ML-HSE06 gives CdBaO2 (R-3m, rhombohedral) a high-frequency dielectric constant of 4.1.
ML-r2SCANh predicts that magnesium orthovanadate (R-3m, rhombohedral) has a high-frequency dielectric constant of 3.5.
ML-r2SCAN gives MgGa2OAs4 (I-42m, tetragonal) an optical dielectric constant calculated with r2SCAN of 11.
ML-r2SCAN predicts that CdCaSeS (P3m1, trigonal) has an optical dielectric constant calculated with r2SCAN of 4.9.
ML-HSE06 gives ZnSr2AsN (P21/m, monoclinic) a high-frequency dielectric constant of 7.2.
ML-r2SCAN gives Fr3Cs2BiTe3Au (P-1, triclinic) an optical dielectric constant calculated with r2SCAN of 5.0.
ML-r2SCAN gives CaIn2O4 (Fd-3m) an optical dielectric constant calculated with r2SCAN of 3.7.
ML-r2SCAN predicts that cuprous aluminum tetrabromide (P-42c, tetragonal) has an optical dielectric constant calculated with r2SCAN of 3.5.
ML-HSE06 predicts that MgSi3S2 (R-3m, rhombohedral) has a high-frequency dielectric constant of 7.4.
ML-r2SCAN gives Sn16Mg15GeP32 (I-4, tetragonal) an optical dielectric constant calculated with r2SCAN of 9.
ML-r2SCAN gives cubic Mn3B7O13Br a high-frequency dielectric constant of 3.3.
ML-HSE06 predicts that cubic lanthanum gallium oxide has a high-frequency dielectric constant of 4.5.
ML-r2SCAN predicts that Hf2MoO7 (P21/c) has an optical dielectric constant calculated with r2SCAN of 4.4.
ML-r2SCAN+U and HSE06 gives USrLi2F8 (I-4, tetragonal) a high-frequency dielectric constant of 2.3.
ML-r2SCAN predicts that FrHPO3F (P1, triclinic) has a high-frequency dielectric constant of 2.3.
ML-r2SCAN predicts that MgTi4O9 (P4/n) has a high-frequency dielectric constant of 4.3.
ML-r2SCAN predicts that TaMgF6 (C2/m, monoclinic) has a high-frequency dielectric constant of 2.1.
ML-HSE06, on the structure from r2SCAN+U gives Mn4Gd8Ba5O21 (P-1, triclinic) an ion-clamped dielectric constant from the HSE06 hybrid functional of 4.2.
ML-r2SCAN gives GaLiK2Sb2 (Ibam, orthorhombic) a high-frequency dielectric constant of 7.8.
ML-r2SCAN and r2SCAN+rVV10 gives Bi3SbS6 (C2/m, monoclinic) a high-frequency dielectric constant of 12.
ML-HSE06 gives Lu2SeO6 (Pnnm, orthorhombic) a high-frequency dielectric constant of 3.6.
ML-r2SCAN predicts that barium chromate(VI) (I41/a, tetragonal) has a high-frequency dielectric constant of 3.5.
ML-r2SCAN gives indium(III) phosphate (C2/m, monoclinic) an optical dielectric constant calculated with r2SCAN of 3.0.
ML-HSE06 gives Ho4O7BCl (P21/c, monoclinic) a high-frequency dielectric constant of 3.5.
ML-r2SCAN predicts that BiAlCl4 (R3) has an optical dielectric constant calculated with r2SCAN of 3.4.
ML-r2SCAN predicts that TiAlAu3CN4 (Cc) has an optical dielectric constant calculated with r2SCAN of 9.
ML-HSE06 predicts that ZrTl2Te3 (P21/m, monoclinic) has a high-frequency dielectric constant of 13.
ML-r2SCAN gives Ni3VTe4 (P-43m) a high-frequency dielectric constant of 13.
ML-r2SCAN+U and HSE06 predicts that KCo2O9HAs2 (P21/m, monoclinic) has a high-frequency dielectric constant of 3.4.
ML-r2SCAN gives SrLuLiTe3 (Cmcm) an optical dielectric constant calculated with r2SCAN of 6.8.
ML-HSE06 gives cadmium(II) fluoride (P63mc, hexagonal) a high-frequency dielectric constant of 2.5.
ML-HSE06 predicts that ZnMgK4Br8 (P-1, triclinic) has a high-frequency dielectric constant of 2.8.